## CsMgZnCdScSe5 (Pm, monoclinic)
ML-HSEsol results
volume: 27.4 Å³/atom

## Ca3AgGe3 (Imm2, orthorhombic)
ML-r2SCAN meta-GGA results
volume: 24.2 Å³/atom